Q: What does ML-r2SCAN+U give for CoPdSbO6 (space group P-31c)?
A: The m_e* along c is 7.9 m₀.

Task: estimate the ML-r2SCAN+rVV10 result for KLi2VS4 (space group Ama2).
Answer: m_e* along c 2.9 m₀